Estimated by a model fitted to DFT

estimated HSE06 gives an interstitial O atom paired with S at a site normally held by Si at nearest-neighbour distance in 4H-SiC a charge-conserving binding energy for S_Si(0) + O_i(0) → S_Si–O_i(0) of 2.47 eV.
ML-predicted HSE06 predicts that a nearest-neighbor pair of selenium replacing an arsenic atom and a silver atom occupying an aluminum site in zinc-blende AlAs has a binding energy associated with Ag_Al(0) + Se_As(+1) → Ag_Al–Se_As(+1) of 0.43 eV.
estimated HSE06 gives sulfur at an oxygen site next to tin replacing a zinc atom in wurtzite ZnO a binding energy associated with S_O(0) + Sn_Zn(+1) → S_O–Sn_Zn(+1) of -0.08 eV.
ML-predicted HSE06 gives the 1NN complex of the Sn-on-Hf substitution with I substituting for O in m-HfO2 a binding energy associated with I_O(+1) + Sn_Hf(0) → I_O–Sn_Hf(+1) of 0.59 eV.